crystal	space group	case	method	result
Rb2PtO2 (001) surface	Immm, No. 71	-	ML-r²SCAN	surface energy σ 0.43 J/m²
Fe11Si5	Pm-3m, No. 221	neutral Fe vacancy, iron-rich environment	ML-r²SCAN	defect formation enthalpy ΔHf 0.32 eV